Estimates for ideal, clean interfaces

When cubic RbF(100) with a fcc Cu(110) overlayer is calculated with surrogate r2SCAN+rVV10 (remark: this method failed a lab check: work of separation), the work of separation W_sep is 0.42 J/m^2.
We ran surrogate r2SCAN+rVV10 on tetragonal Ti5Se4(110) with a δ-Ni2Si(101) overlayer and found that its work of separation W_sep is 1.88 J/m^2.
We ran surrogate r2SCAN+rVV10 on tetragonal SnO2(101) with a tetragonal TiSb2(110) overlayer (remark: this method failed a lab check: work of separation) and found that its work of separation W_sep is 3.06 J/m^2.
We ran surrogate r2SCAN+rVV10 on trigonal SiO2(01-11) with a rock-salt GdSb(100) overlayer (remark: this method failed a lab check: work of separation) and found that its work of separation W_sep is 1.54 J/m^2.
When trigonal CaMg2Sb2(0001) with a rhombohedral Bi(0001) overlayer is calculated with surrogate r2SCAN+rVV10 (remark: this method failed a lab check: work of separation), the work of separation W_sep is 0.57 J/m^2.
We ran surrogate r2SCAN+rVV10 on P63/mmc Mg(0001) on Pm-3m HfIr3(110) and found that its work of separation W_sep is 3.82 J/m^2.
We ran surrogate r2SCAN+rVV10 on Au(111) on Ta2C(01−12) (anti-CdI2 structure) (remark: this method has passed no lab check, and failed one on pairs that react) and found that its work of separation W_sep is 3.4 J/m^2.
When R-3m CdCl2(0001) on I4/m Ga2Te5(100) is calculated with surrogate r2SCAN+rVV10, the work of separation W_sep is 0.15 J/m^2.
When δ-NbN(100) with a rock-salt HoS(100) overlayer is calculated with surrogate r2SCAN+rVV10, the work of separation W_sep is 1.51 J/m^2.
When P63/mmc CuS(0001) on Pm-3m TlCl(110) is calculated with surrogate r2SCAN+rVV10 (remark: this method failed a lab check: work of separation), the work of separation W_sep is 0.61 J/m^2.
When rock-salt MgO(100) with a B27-TiB(001) overlayer is calculated with surrogate r2SCAN+rVV10 (remark: this method failed a lab check: work of separation), the work of separation W_sep is 2.2 J/m^2.
We ran surrogate r2SCAN+rVV10 on orthorhombic AuSn4(001) with a tetragonal Sn(110) overlayer and found that its work of separation W_sep is 0.98 J/m^2.
When cubic TiRu(110) with a bcc Mo(100) overlayer is calculated with surrogate r2SCAN+rVV10, the work of separation W_sep is 4.75 J/m^2.
We ran surrogate r2SCAN+rVV10 on P-3m1 Sc2C(0001) on Pm-3m TiRu(110) and found that its work of separation W_sep is 3.58 J/m^2.
We ran surrogate r2SCAN+rVV10 on tetragonal XeIF7(001) with a cubic C(100) overlayer and found that its work of separation W_sep is 0.91 J/m^2.
When In(101) on top of Nb2O5(110) is calculated with surrogate r2SCAN+rVV10 (remark: this method failed a lab check: a work of adhesion's change between two substrates), the work of separation W_sep is 0.8 J/m^2.